Cu4PdSi2S7 [C2] by ML-r2SCAN and PBEsol+U => ion-clamped dielectric constant 12.6
MgCdSe2 [Pmn2_1] by ML-r2SCAN and r2SCAN+rVV10 => ion-clamped dielectric constant 5.17
La2O3 [P-3m1] by ML-HSE06 hybrid DFT => ion-clamped dielectric constant 4.15
K2Cd(NH2)4 [P-1] by ML-r2SCAN meta-GGA => ion-clamped dielectric constant 2.72
AgBe2InSe4 [Cm] by ML-r2SCAN meta-GGA => r2SCAN-calculated ε_inf 6.88
SrYBi3O8 [R-3] by ML-HSE06 hybrid DFT => ion-clamped dielectric constant 4.87
Mg15ZnS16 [Im-3m] by ML-r2SCAN meta-GGA => r2SCAN-calculated ε_inf 5.09
GaF3 [Fm-3m] by ML-r2SCAN meta-GGA => r2SCAN-calculated ε_inf 2.04